Properties predicted by machine learning for possibly hypothetical materials (not first-principles results):

At the ML-r2SCAN level, amorphous Fe58Ta10Ni8P24 (at.%) (remark: a learned potential made the glass) shows a mass density of 8.48 g cm⁻³.
At the ML-r²SCAN+rVV10 level, amorphous In2O3–HfO2 (61.3 mol% In2O3, 38.7 mol% HfO2) (remark: a learned potential made the glass) shows a mass density of 7.53 g cm⁻³.